Compound & Space group & System & Method & Remark & Result \\
\hline
Zn0.3125Cd0.6875Se–AlAs0.75P0.25 heterointerface grown on In0.375Al0.625As(001) & - & - & ML-HSE06 + spin-orbit coupling & this method failed a lab check & barrier height for electrons going from the first layer to the second layer 0.53 eV \\
Zn4Au2Ba & P42/mnm, no. 136 & - & ML-r2SCAN & - & estimated VBM–CBM gap 0.00 eV \\
ordered Ag2S0.5Se2Te0.5 & P213, no. 198 & - & ML-HSE06 & - & ion-clamped dielectric constant 9.5 \\
ordered LiTa3Si1.5Sn4.5 & P-3m1, no. 164 & - & ML-r2SCAN & - & estimated VBM–CBM gap 0.00 eV \\
RuV on top of amorphous SiO2 & - & - & ML-r2SCAN & a learned potential made the glass & unrelaxed W_sep 1.54 J m-2 \\
C14H12S6 & C2/c, no. 15 & titanium on the carbon site, in the growth that favours it most & ML-r2SCAN+rVV10 with HSE06 band edges & further charges may be stable & formation energy with the Fermi level at midgap 4.13 eV \\
In0.4375Ga0.5625P–In0.25Al0.6875Ga0.0625P heterointerface grown on Zn0.6875Cd0.3125S(110) & - & - & ML-HSE06 + spin-orbit coupling & this method failed a lab check & barrier height for holes going from the first layer to the second layer 0.42 eV \\
Ag6As4S9 & P1 & As on S's site, in the growth that favours it most & ML-r2SCAN with HSE06 band edges & further charges may be stable & formation energy with the Fermi level at midgap 0.63 eV \\
Ba2CuGeSi2 & Fmmm & (010) surface & ML-r2SCAN & - & work function 1.60 eV \\
W2Ir19Ti14N9(110) surface & Pm-3m, no. 221 & - & ML-PBEsol & - & work function 4.43 eV \\
Bi2La3Na3NO13 & P-1, no. 2 & - & ML-r2SCAN & - & electronic dielectric permittivity ε_el (r2SCAN meta-GGA) 4.17 \\
AlGaSb2(001) covered by NbO & - & - & ML-r2SCAN with HSE06 band edges & this method failed a lab check & electron Schottky barrier 0.66 eV \\
ZnAg2GeSeO3 & Cm, no. 8 & - & ML-HSE06 & - & estimated VBM–CBM gap 1.20 eV \\
MoLa2O6 & R-3, no. 148 & native molybdenum interstitial, in the growth that favours it most & ML-r2SCAN with HSE06 band edges & further charges may be stable & formation energy with the Fermi level at midgap -1.29 eV \\
P2BiTe2 & P63/mmc, no. 194 & - & ML-r2SCAN & - & E_f 0.02 eV atom⁻¹ \\
amorphous Te58Ga23Ge19 & - & - & ML-r2SCAN+D3 & a learned potential made the glass & energy of formation per atom -0.13 eV atom⁻¹ \\
Ti3SiSe8 & C222, no. 21 & - & ML-HSE06 & without LO-TO splitting & ω_max(Γ) 425 1/cm \\
LaTa2NbN6 & C2/m & - & ML-r2SCAN & - & E_f -1.32 eV atom⁻¹ \\
amorphous Se48Sb23Si17S12 & - & - & ML-r2SCAN+D3 & a learned potential made the glass & energy of formation per atom -0.32 eV atom⁻¹ \\
LaNaSe2 & R-3m, no. 166 & at 300 K & ML-r2SCAN+rVV10 & - & lattice thermal conductivity without isotope scattering 2.88 W m⁻¹ K⁻¹ \\
FrCsH2F4 & Pnma & - & ML-r2SCAN & - & E_f -2.38 eV atom⁻¹ \\
Sn4Au4Sr3(103) surface & Immm, no. 71 & - & ML-r2SCAN & - & work function 3.57 eV \\
PtSc2Na2Se5 & P-31c, no. 163 & - & ML-r2SCAN and r2SCAN+rVV10 & - & ion-clamped dielectric constant 8.2 \\
ordered Mg0.5Cd0.5Be13Te7Se7 & P3, no. 143 & temperature: 300 & ML-r2SCAN & - & average LTC at 300 K excluding isotope scattering, from r2SCAN Boltzmann transport calculations 22.1 W m⁻¹ K⁻¹ \\